ML-r²SCAN+rVV10 gives a film of cubic Fe3O4(111) on cubic ZrO2(111) (remark: this method failed a lab check) a separation work of 1.50 J m-2.